Machine-learning estimates, not calculations

| Crystal | Case | Functional | Binding energy of the -1 complex [eV] |
|---|---|---|---|
| monoclinic ZrO2 | W_Zr substitution beside Mg at a Zr site | ML-predicted HSE06 | 0.61 |